YSn4Te2(0001) surface in #164 was studied in ML-DFT-r2SCAN, where its vacuum work function equals 6.0 eV.
Within ML-DFT-r2SCAN, ZnCr2Se4 in #227 is found to have an ε(0) of 12.
SrCa3Zr in #11 was studied in ML-DFT-r2SCAN, where its formation energy equals 0.1 eV per atom.
Within ML-r²SCAN+rVV10, La3CoGa2 in P4/mmm is found to have a shear modulus μ of 29 GPa.
An isolated Sn impurity in rhenium in #194 was studied in ML-DFT-r2SCAN, where its dissolution energy from the elemental solute equals 1.3 eV.
the NbIr3/GaN(10-10) interface was studied in ML-r²SCAN with HSE06 band edges (remark: this method failed a lab check), where its E_c − E_F at the interface equals 1.2 eV.
N on Bi's site in BaMg2Bi2 in P-3m1 was studied in ML-DFT-HSE06 (remark: further charges may be stable), where its (0/-) level relative to the valence band maximum equals 1.1 eV.
the Ti3AlC2/GaN(10-10) interface was studied in ML-DFT-r2SCAN, where its interfacial energy equals -1.3 J/m^2.
Within ML-DFT-r2SCAN, Al3Pt2 in #11 is found to have a formation energy of -0.9 eV per atom.
A dilute Rh solute in In in Fm-3m was studied in ML-DFT-r2SCAN, where its dissolution energy from the elemental solute equals -0.3 eV.
FeTaSiO6 in P63 was studied in ML-r²SCAN+U and HSE06, where its ε(0) equals 19.
Within ML-DFT-r2SCAN, ordered RbSn0.5Si0.5 in #112 (temperature: 300) is found to have a lattice contribution to the thermal conductivity at room temperature (directional average, single isotope per element, r2SCAN + BTE) of 0.30 W m-1 K-1.
a-Y19.3Mg11.5Ca8.3Al6.9O44.4N9.7 was studied in ML-DFT-r2SCAN (remark: a learned potential made the glass), where its static relative permittivity equals 15.
RhSbTe4 in #10 was studied in ML-DFT-PBEsol, where its estimated bandgap energy equals 0.0 eV.
La3SiN4F in #62 was studied in ML-DFT-r2SCAN, where its hole effective mass m_h* equals 1.5 m₀.
NaSrCrF6 in #14 was studied in ML-r²SCAN+U (remark: without LO-TO splitting), where its highest optical phonon frequency at Γ equals 599 cm⁻¹.
an Al(110) contact to TiS3 monolayer was studied in ML-r²SCAN+rVV10, where its unrelaxed work of adhesion equals 2.1 J/m^2.
Within ML-DD-RSH-CAM, a Si_Sb center in Sb2ZnMoO6 in #14 (remark: further charges may be stable) is found to have a (0/-) level relative to the valence band maximum of 2.3 eV.
Within ML-HSE06+SOC, the Si0.71875Ge0.21875Sn0.0625/AlAs heterojunction on Ge(110) (remark: this method failed a lab check) is found to have a conduction band offset E_c(AlAs) − E_c(Si0.71875Ge0.21875Sn0.0625) of 0.2 eV.
Within ML-r²SCAN+rVV10 with HSE06 band edges, F-43m ZnS(100) on P-4m2 Ga2AsP(001) [zincblende (100)] is found to have a valence band offset E_v(ZnS) − E_v(Ga2AsP) of -1.2 eV.
Within ML-r²SCAN+rVV10 with HSE06 band edges, P63/mcm Nb5N6(10-12) on Pmc21 ScInN2(110) [wurtzite (10-10)], fit 2 (remark: this method failed a lab check) is found to have an E_c − E_F at the interface of 0.2 eV.
The (114) surface of TiGe2Re in Immm was studied in ML-DFT-PBEsol, where its vacuum work function equals 4.4 eV.
Zn2SnO4 in P1 was studied in ML-DFT-r2SCAN, where its electron effective mass equals 0.24 m₀.
the tetragonal Nb3Si(100)/orthorhombic GeSe(100) interface, fit 2 was studied in ML-r²SCAN+rVV10 (remark: this method failed a lab check), where its work per unit area to separate the interface into two free surfaces equals 2.4 J/m^2.